crystal & symmetry & theory & remark & highest zone-center phonon [cm-1] \\
\hline
GdIn$_{3}$(BO$_{3}$)$_{4}$ & R32, no. 155 & ML-DFT (r2SCAN) & without LO-TO splitting & 1317 \\